compound & method & valence offset (film less substrate) [eV] \\
\hline
BeO(10-10) [P6$_3$mc]/SrMnO$_3$(111) [Pm-3m] & ML-r2SCAN+rVV10 with HSE06 band edges & -1.03 \\